Estimates for ideal, clean interfaces

surrogate r²SCAN+rVV10 gives Ni(111) on NbSi2(0001) (C40 structure) (remark: this method has passed no lab check, and failed one on pairs that react) a separation work of 4.53 J m⁻². surrogate r²SCAN+rVV10 predicts that a film of platinum(001) on fluorite-structured barium fluoride (111) (remark: this method failed a lab check: a work of adhesion's change between two substrates) has a separation work of 0.61 J m⁻². surrogate r²SCAN+rVV10 predicts that a film of nickel(001) on rhombohedral trifluoride-structured aluminum fluoride (01−12) (remark: this method failed a lab check: a work of adhesion's change between two substrates) has a separation work of 0.49 J m⁻². surrogate r²SCAN+rVV10 predicts that I4/m Ti5Te4(110) on Fm-3m lanthanum(111) has an ideal work of separation (W_sep) of 1.59 J m⁻². surrogate r²SCAN+rVV10 predicts that Pna21 ZnCl2(100) on P-3m1 CaMg2As2(0001) has an ideal work of separation (W_sep) of 0.84 J m⁻². surrogate r²SCAN+rVV10 predicts that P63/mmc manganese arsenide (10-11) on Imma Ca3GeO(121) (remark: this method failed a lab check: work of separation) has an ideal work of separation (W_sep) of 1.47 J m⁻². surrogate r²SCAN+rVV10 gives Pmmn TaNi3(100) on Pnma lithium phosphate (100) (remark: this method failed a lab check: work of separation) an ideal work of separation (W_sep) of 1.05 J m⁻². surrogate r²SCAN+rVV10 predicts that Ir(111) on ZnO(11−20) (wurtzite structure) (remark: this method failed a lab check: a work of adhesion's change between two substrates) has a separation work of 1.53 J m⁻². surrogate r²SCAN+rVV10 gives F-43m aluminum phosphide (110) on P-4m2 AlGaAs2(112) [zincblende (110)] an ideal work of separation (W_sep) of 2.06 J m⁻². surrogate r²SCAN+rVV10 predicts that Cmcm YGe3(001) on P-6m2 tantalum nitride (10-10) has an ideal work of separation (W_sep) of 1.39 J m⁻². surrogate r²SCAN+rVV10 predicts that P6/mmm BaAg5(11-21) on R-3 magnesium titanate (01-12) (remark: this method failed a lab check: work of separation) has an ideal work of separation (W_sep) of 0.92 J m⁻². surrogate r²SCAN+rVV10 gives R-3m cadmium cyanamide (01-12) on F-43m aluminum phosphide (110) an ideal work of separation (W_sep) of 0.66 J m⁻². surrogate r²SCAN+rVV10 gives Pmmn copper germanide (001) on P63/mmc PtSb(10-10) an ideal work of separation (W_sep) of 1.37 J m⁻². surrogate r²SCAN+rVV10 predicts that I41md niobium phosphide (001) on Pm-3m TiRe(100) has an ideal work of separation (W_sep) of 4.93 J m⁻². surrogate r²SCAN+rVV10 gives Pm-3m TiTc(100) on I-4 zinc aluminum selenide (100) (remark: this method failed a lab check: work of separation) an ideal work of separation (W_sep) of 1.59 J m⁻². surrogate r²SCAN+rVV10 predicts that a film of rhodium(001) on Ta-terminated aluminium diboride-structured tantalum diboride (0001) (remark: this method has passed no lab check, and failed one on pairs that react) has a separation work of 6.74 J m⁻². surrogate r²SCAN+rVV10 predicts that Cmce potassium peroxide (110) on Fm-3m barium magnesium tungstate (110) has an ideal work of separation (W_sep) of 0.8 J m⁻². surrogate r²SCAN+rVV10 predicts that 4H SiC(0001)A on Fm-3m Cs2GeF6(111) has an ideal work of separation (W_sep) of 0.66 J m⁻². surrogate r²SCAN+rVV10 gives Pna21 zinc silicon nitride (010) on Pbca hafnium oxide (010) an ideal work of separation (W_sep) of 4.05 J m⁻². surrogate r²SCAN+rVV10 gives Cmcm FeAl6(001) on Pm-3n trimolybdenum silicide (110) an ideal work of separation (W_sep) of 4.68 J m⁻². surrogate r²SCAN+rVV10 predicts that Fm-3m Ag(111) on I4/mmm ZrAl3(001) has an ideal work of separation (W_sep) of 2.32 J m⁻². surrogate r²SCAN+rVV10 predicts that Cmcm Fe3Al2Si4(001) on P6/mmm yttrium disilicide (11-20) has an ideal work of separation (W_sep) of 2.62 J m⁻². surrogate r²SCAN+rVV10 gives P63/mmc titanium(10-11) on Fd-3m YRh2(100) an ideal work of separation (W_sep) of 4.46 J m⁻². surrogate r²SCAN+rVV10 gives P41212 Ti5Si4(001) on P-6m2 niobium nitride (10-12) an ideal work of separation (W_sep) of 4.06 J m⁻². surrogate r²SCAN+rVV10 predicts that P42/mnm iridium oxide (110) on Pmn21 Cu3AsS4(110) (remark: this method failed a lab check: work of separation) has an ideal work of separation (W_sep) of 1.17 J m⁻². surrogate r²SCAN+rVV10 gives R-3m antimony(0001) on P42/mnm tin dioxide (101) (remark: this method failed a lab check: work of separation) an ideal work of separation (W_sep) of 0.65 J m⁻². surrogate r²SCAN+rVV10 gives P6/mmm tantalum diboride (10-11) on P63/mcm Zr5Al3C(10-11) an ideal work of separation (W_sep) of 2.96 J m⁻². surrogate r²SCAN+rVV10 gives Ca(001) on CaMoO4(112) (scheelite structure) (remark: this method failed a lab check: a work of adhesion's change between two substrates) a separation work of 1.59 J m⁻². surrogate r²SCAN+rVV10 predicts that Im-3m tantalum(100) on F-43m niobium iron antimonide (110) (remark: this method failed a lab check: work of separation) has an ideal work of separation (W_sep) of 3.42 J m⁻². surrogate r²SCAN+rVV10 gives P63/mmc rhenium(10-10) on I4/m Ta4N5(100) an ideal work of separation (W_sep) of 3.59 J m⁻². surrogate r²SCAN+rVV10 gives Pna21 zinc silicon nitride (010) on P21 HZO(001) [ferroelectric hafnia (100)] an ideal work of separation (W_sep) of 3.13 J m⁻². surrogate r²SCAN+rVV10 predicts that I4/mmm titanium trialuminide (112) on Fm-3m silver(111) has an ideal work of separation (W_sep) of 2.28 J m⁻².